{"formula": "KNaZnIn2O5", "sg": "P3m1", "xc": "ML-DFT-r2SCAN", "predicted band gap [eV]": 2.0}
{"formula": "NiCaBiSbO6", "sg": "R3", "xc": "ML-DFT-r2SCAN", "static dielectric constant": 21}